These calculated values have been blurred a little, so none is exact.

For Mo in Ru at 900 K, the approximate DFT (r2SCAN) segregation free energy at grain boundaries (ΔF_seg) is about -0.18 eV.
Within the approximate hybrid DFT (HSE06) approximation, the valence band lineup (In0.5Ga0.5As measured from InP) for the junction between the In0.5Ga0.5As layer and the underlying (001)-oriented InP takes the value 0.47 eV.
The approximate hybrid DFT (HSE06) functional places the segregation energy E_seg from the In0.25Ga0.75N interior for substitutional S on the N site at the In0.25Ga0.75N/GaN(0001) interface (2.85×10¹⁴ cm⁻²) at -0.09 eV.
Using approximate hybrid DFT (HSE06), we find that the binding energy (neutral defects, positive means attraction) for As on B's site next to C on As's site in cubic BAs (F-43m) (remark: As_B–C_As(0) can rearrange into a lower defect; As_B–C_As can rearrange into a lower defect) is about 3.2 eV.
For the (F_O–Ti_Ga) defect complex in monoclinic gallium sesquioxide, we find the approximate DFT (r2SCAN) charge-state transition level (+2/+1) referenced to the VBM to be about 2.23 eV.
The charge-state transition level (+2/0) under the CBM that approximate hybrid DFT (HSE06) assigns to F on O's site next to interstitial H in InGaZnO4 (P2/m, an ordered alloy) (remark: at or just beyond a band edge in HSE06) is about -0.2 eV.
The approximate r²SCAN+rVV10 with HSE06 band edges result for the n-type SBH of hafnium oxide (011) [Pbca] with a CsCl-type TmTl (110) overlayer (remark: this method failed a lab check: a barrier's change between two metals on one substrate; 4f levels left out) is 1.1 eV.
What does approximate hybrid DFT (HSE06) give for the charge-state transition level (+4/+3) referenced to the VBM of the (C_O–F_i) defect complex in m-zirconium(IV) oxide (remark: C_O–F_i(+4) can rearrange into a lower defect; C_O–F_i(+3) can rearrange into a lower defect; C_O–F_i can rearrange into a lower defect)? 1.91 eV.
Approximate hybrid DFT (HSE06) metastable charge-state transition level (+1/0) referenced to the VBM for Y on Ge's site next to a vacancy of O in α-quartz GeO2 (P3121): about 4.0 eV.
Our approximate DFT (r2SCAN) estimate of the vacancy formation energy (E_vf) for Ti-vacancy-assisted migration of Ti-site Sn in hcp titanium is 2.24 eV.
In this work, the upper limit of the migration energy for three-dimensional diffusion for Pd migration by the interstitial mechanism in ZrSiO4 (I41/amd, zircon-type, charge +2) at the approximate DFT (r2SCAN) level is about 2.87 eV.
[approximate r²SCAN+rVV10 with HSE06 band edges] The valence band lineup (InPO4 measured from PbTe) for orthorhombic indium phosphate (011) on cubic lead telluride (100) is -3.10 eV.
According to approximate r²SCAN+rVV10 with HSE06 band edges, the valence band lineup (MgAl2Se4 measured from Mo0.75W0.25Te2) for Mo0.75W0.25Te2 on MgAl2Se4 (remark: this method failed a lab check: barrier for holes) equals -0.6 eV.
The binding energy (neutral defects, positive means attraction) that approximate hybrid DFT (HSE06) assigns to the (N_O–Y_Sn) defect complex in tetragonal tin(II) oxide (remark: N_O–Y_Sn(0) has rearranged away from the named sites) is about 1.02 eV.
With the approximate hybrid DFT (HSE06) functional, the charge-state transition level (0/-2) under the CBM for the (N_O–Zn_Sn) defect complex in rutile tin(IV) oxide (P42/mnm) works out to 0.57 eV.
The approximate r²SCAN+rVV10 value of the ideal work of separation (W_sep) for cubic lanthanum dihydride (111) on top of β′-TaRu (101) is 2.17 J/m2.
